This document contains no calculations or measurements, only machine-learned estimates of what each named method would give. Some random noise has been added.

For the nearest-neighbour pair of an adsorbed Nb atom and an extra vanadium atom on the monolayer in monolayer WS₂, surrogate HSE06 gives the pair stabilization energy (energy saved by combining two neutral defects into a neutral complex) as 3.3 eV.
This section concerns Ag (001) in contact with ZnO (10-10) (wurtzite type) across an interface containing an amount of Mn equivalent to 0.17 ML (remark: this method failed a lab check: a work of adhesion's change between two substrates), whose interfacial work of separation (both surfaces relaxed, impurity retained by the one that binds it more strongly) in surrogate r2SCAN+rVV10 is about 1.5 J/m^2.
Density functional theory with surrogate r2SCAN+rVV10 puts the relaxed work of separation (impurity left on the energetically preferred surface) for the NiAl (110)/WSi₂ (001) (molybdenum disilicide type) stack with Al at a coverage of 1/2 ML between the layers (remark: this method has passed no lab check, and failed one on pairs that react) at 3.4 J/m^2.
The surrogate HSE06 Eb (positive means attraction) for neutral defects for a selenium vacancy defect neighboring a silver atom occupying a tungsten lattice site in 2H-tungsten(IV) selenide is 1.6 eV.
The entry for alpha-FeSi₂ on Si (001) with the N_Si substitutional defect at the interface (remark: an idealized interface) records the surrogate r2SCAN interface segregation energy (referenced to the dopant inside the semiconductor, negative if the best interface site attracts it) as -0.6 eV.
